Machine-learning estimates for possibly hypothetical materials (not calculations):

Ba2PdAlBi4 in Amm2
functional: ML-r2SCAN+rVV10
plasma energy ħω_p: 3.81 eV

monoclinic C10H8Cl2N2Te2Pu in C2/c
functional: ML-r2SCAN+rVV10
mh*: 8.1 m_e

MnHfN2 in I-42d
functional: ML-r2SCAN
shear modulus μ: 49 GPa

BaZrO3 in Pnma, (100) surface, from the bulk band edges
functional: ML-HSE06
ionisation energy: 7.03 eV

monoclinic Mg3Te2Se in Cc, Li(Mg) center, under the most favorable growth conditions for the defect
functional: ML-r2SCAN+rVV10 with HSE06 band edges
remark: further charges may be stable
formation energy for EF in the middle of the band gap: 0.31 eV

trigonal ZrPtSb2(10-12) surface in P-3m1
functional: an ML model of the study of adsorption in HSE06 (starting from r2SCAN's structures)
OH adsorption energy (HSE06): -1.04 eV

amorphous Ge16Si5Te79 (at.%)
functional: ML-r2SCAN+D3
remark: a learned potential made the glass
predicted band gap Eg excluding band-tail states: 0.96 eV

amorphous Zr0.8Sm0.2O1.9/4H-SiC interface
functional: ML-r2SCAN with hybrid band edges
remark: a learned potential made the glass; this method failed a lab check; 4f levels left out
CBO (insulator minus the semiconductor): 0.27 eV

Pd (palladium), isolated Pt impurity
functional: ML-r2SCAN
solution energy referenced to the solute's elemental chemical potential: -0.10 eV

amorphous In33Ge10Sb10Se47
functional: ML-r2SCAN+rVV10
remark: a learned potential made the glass
Young's modulus E: 33.4 GPa

tetragonal Ag2BeGeSe4(1 1 0) surface in I-4
functional: ML-RPBE
energy of oxygen adsorption with the revised Perdew–Burke–Ernzerhof (RPBE) functional: 0.89 eV

monolayer MoTe2 on Bi(0001)
functional: ML-r2SCAN+rVV10 with HSE06 band edges
remark: this method failed a lab check
n-SBH: 0.30 eV